Estimates for ideal, clean interfaces

| Formula | Method | Remark | Result |
|---|---|---|---|
| rhombohedral Bi3Se4 (0001)/tetragonal tin dioxide (101) | ML-predicted r2SCAN+rVV10 | this method failed a lab check: work of separation | work of separation (WoS) 0.6 J m⁻² |
| R-3m NaHoS2(10-14) on F-43m AlP(110) | ML-predicted r2SCAN+rVV10 | - | work of separation (WoS) 0.8 J m⁻² |
| tetragonal silver indium selenide (101)/cubic rubidium chloride (110) | ML-predicted r2SCAN+rVV10 | - | work of separation (WoS) 0.4 J m⁻² |
| hexagonal zirconium (0001)/cubic trivanadium silicide (111) | ML-predicted r2SCAN+rVV10 | - | work of separation (WoS) 4.3 J m⁻² |
| defect chalcopyrite zinc aluminum selenide (100)/tetragonal tin monoxide (001) | ML-predicted r2SCAN+rVV10 | - | work of separation (WoS) 0.2 J m⁻² |
| cubic actinium dihydride (110)/zinc-blende aluminum antimonide (110) | ML-predicted r2SCAN+rVV10 | this method failed a lab check: work of separation | work of separation (WoS) 1.5 J m⁻² |
| α-Pt2Si (112)/cubic rubidium germanium iodide (110) | ML-predicted r2SCAN+rVV10 | this method failed a lab check: work of separation | work of separation (WoS) 0.8 J m⁻² |
| γ′-Cu3Al (100)/cubic TiRu (110) | ML-predicted r2SCAN+rVV10 | - | work of separation (WoS) 4 J m⁻² |
| fcc nickel (111)/tetragonal molybdenum dioxide (001) | ML-predicted r2SCAN+rVV10 | - | work of separation (WoS) 1.9 J m⁻² |
| CuPd (110)/polar orthorhombic hafnia-structured hafnium oxide (210) interface | ML-predicted r2SCAN+rVV10 | this method failed a lab check: a work of adhesion's change between two substrates | interfacial cleavage energy 1.3 J m⁻² |
| rhombohedral Bi3Se4 (0001)/tetragonal titanium aluminide (101) | ML-predicted r2SCAN+rVV10 | - | work of separation (WoS) 2.1 J m⁻² |
| Pm-3m BaMoO3(100) on Fd-3m LaMg2(100) | ML-predicted r2SCAN+rVV10 | - | work of separation (WoS) 2.2 J m⁻² |
| Pbam Ru5Si3(100) on Pm-3m YbPd(111) | ML-predicted r2SCAN+rVV10 | - | work of separation (WoS) 3.4 J m⁻² |
| orthorhombic ruthenium diarsenide (010)/zinc-blende beryllium telluride (110) | ML-predicted r2SCAN+rVV10 | - | work of separation (WoS) 1.3 J m⁻² |
| Fm-3m Rh(111) on Fm-3m NbC(100) | ML-predicted r2SCAN+rVV10 | - | work of separation (WoS) 3.5 J m⁻² |
| rutile ruthenium dioxide (100)/hexagonal Pd2Ge (10-10) | ML-predicted r2SCAN+rVV10 | - | work of separation (WoS) 1.7 J m⁻² |
| rhenium (0001)/hafnium disilicide (101) interface | ML-predicted r2SCAN+rVV10 | this method has passed no lab check, and failed one on pairs that react | interfacial cleavage energy 3.7 J m⁻² |
| cubic LaNi2 (111)/L21 Co2FeAl (111) | ML-predicted r2SCAN+rVV10 | - | work of separation (WoS) 2.9 J m⁻² |
| P6222 TaGe2(0001) on C2/m NbAs2(10-1) | ML-predicted r2SCAN+rVV10 | - | work of separation (WoS) 2 J m⁻² |
| Fm-3m CaS(100) on I-4 ZnGa2Se4(100) | ML-predicted r2SCAN+rVV10 | - | work of separation (WoS) 0.3 J m⁻² |
| Pbcn FeAl3Si2(001) on Fm-3m CsF(100) | ML-predicted r2SCAN+rVV10 | this method failed a lab check: work of separation | work of separation (WoS) 1 J m⁻² |
| 4H SiC(0001)A on P-3m1 SrMg2N2(0001) | ML-predicted r2SCAN+rVV10 | - | work of separation (WoS) 2.8 J m⁻² |
| tetragonal thallium indium ditelluride (100)/X1-La2SiO5 (010) | ML-predicted r2SCAN+rVV10 | - | work of separation (WoS) 0.5 J m⁻² |
| P-43m Cu3VS4(110) on I41/amd TiO2(101) | ML-predicted r2SCAN+rVV10 | - | work of separation (WoS) 0.7 J m⁻² |